# Values estimated by a neural network for materials that may not exist (not first-principles results)

Fe₄N(110) on a TiN(100) substrate / ML-r2SCAN+rVV10 (remark: this method failed a lab check) / work of separation: 2.96 J m⁻²
Mg₃Zn₂Ga₅Cu₉ (P1̄, triclinic) / ML-r2SCAN / unscreened plasma frequency: 5.90 eV
HgZn4Se4Te (Imm2), (010) surface, from the bulk band edges / ML-HSE06 / ionization potential: 5.75 eV
In₀.₃₇₅Ga₀.₆₂₅As₀.₆₂₅P₀.₃₇₅/In₀.₅Al₀.₃₇₅Ga₀.₁₂₅P (substrate: GaAs(001)) / ML-HSE06 + SOC (remark: this method failed a lab check) / valence band offset (In₀.₃₇₅Ga₀.₆₂₅As₀.₆₂₅P₀.₃₇₅ relative to In₀.₅Al₀.₃₇₅Ga₀.₁₂₅P): 0.62 eV
stack with a mixed oxide of vanadium (75%) and lanthanum (25%) between amorphous SiO₂ and amorphous HfO₂ / ML-r2SCAN (remark: a learned potential made the glass; this method failed a lab check; the HfO2 is largely crystalline) / threshold voltage shift: -0.323 V
Mn (manganese) (Fm3̄m, cubic), isolated Sc solute atom / ML-r2SCAN / dissolution energy from the elemental solute: 0.12 eV
SrMg5N4 (P-3m1) / ML-HSE06 / estimated VBM–CBM gap: 2.40 eV
BaCu₂P₂(112̄1) surface (P3̄m1, trigonal) / ML-r2SCAN / E_vac − EF: 3.61 eV
Np₄As₃S(100) surface (Pm, monoclinic) / ML-r2SCAN+rVV10 / E_surf: 1.16 J m⁻²
SrGa₄(112) on a HoAuSn(100) substrate / ML-r2SCAN+rVV10 (remark: this method failed a lab check) / work of separation: 1.64 J m⁻²
monolayer GaSe/Ta(100) interface / ML-r2SCAN+rVV10 / unrelaxed work of separation W_sep: 5.36 J m⁻²
NiAl(110)/WO₂(111) (tugarinovite structure) stack / ML-r2SCAN+rVV10 (remark: this method failed a lab check) / work of separation: 1.67 J m⁻²
NiSb₂(101)/CaSO₄(010) / ML-r2SCAN+rVV10 with HSE06 band edges (remark: this method failed a lab check) / n-type Schottky barrier: 4.32 eV
Bi₄Ge₃O₁₂(100) deposited on CdBr₂(0001) [4H polytype] / ML-r2SCAN+rVV10 with HSE06 band edges / valence band offset (Bi₄Ge₃O₁₂ relative to CdBr₂): 0.08 eV
fcc palladium, isolated Ca solute atom / ML-r2SCAN / dissolution energy from the elemental solute: -1.88 eV
monolayer SnS/Ta(111) interface / ML-r2SCAN+rVV10 / unrelaxed work of separation W_sep: 5.29 J m⁻²